Task: estimate the ML-r2SCAN with HSE06 band edges result for Co2Si in contact with Si (110) (remark: this method failed a lab check).
Answer: n-type barrier height 0.53 eV

Q: What does ML-DFT (r2SCAN) give for Al solute in Ru at 750 K?
A: The grain boundary segregation free energy is -0.36 eV.

Task: estimate the ML-DFT (r2SCAN) result for ScNiSi in contact with AlGaN2 (10-10).
Answer: areal energy density of the interface 0.83 J/m2

Task: estimate the ML-DFT (r2SCAN) result for a dilute Zn solute in Pt in Fm-3m.
Answer: solution energy referenced to the solute's elemental chemical potential -1.56 eV

Q: What does ML-DFT (r2SCAN) give for Ni4AgAl5 in P4/mmm?
A: The ΔHf is -0.54 eV/atom.

Task: estimate the ML-DFT (r2SCAN) result for VPt2 in contact with GaAs (110).
Answer: areal energy density of the interface 0.84 J/m2

Q: What does ML-r2SCAN with HSE06 band edges give for Ti3Ga in contact with CdTe (001) (remark: this method failed a lab check)?
A: The n-type barrier height is 0.40 eV.

Task: estimate the ML-HSE06+D3 result for Sr2Ca4Lu2Mg3Te12 in P-1.
Answer: predicted bandgap 2.13 eV

Q: What does ML-r2SCAN+rVV10 give for H4C8Br2OF2 in P-1?
A: The shear modulus is 5.6 GPa.

Q: What does ML-DFT (r2SCAN) give for Mo2O2N in P63/mmc?
A: The ΔHf is -1.37 eV/atom.

Task: estimate the ML-r2SCAN+rVV10 result for TiN (001) on a BaSO4 (001) substrate (remark: this method failed a lab check).
Answer: work of interfacial separation per unit area 0.53 J/m2

Q: What does ML-DFT (r2SCAN) give for the (001) face of Y3GaO5F2 in C2/m?
A: The surface energy per unit area is 0.90 J/m2.

Q: What does ML-hybrid DFT (HSE06) give for the (11-1) face of LaMoN3 in C2/c (from the bulk band edges)?
A: The VBM depth below vacuum is 5.28 eV.

Task: estimate the ML-hybrid DFT (HSE06) result for the (010) surface of GdV2O4 in P21/c (from the bulk band edges).
Answer: VBM depth below vacuum 4.05 eV

Q: What does ML-DFT (r2SCAN) give for Y3Rh2Sn3 in Cmcm?
A: The predicted bandgap is 0.00 eV.

Task: estimate the ML-r2SCAN+rVV10 result for Mo (110) on a ScB2 (10−11) substrate (remark: this method failed a lab check).
Answer: work of interfacial separation per unit area 4.03 J/m2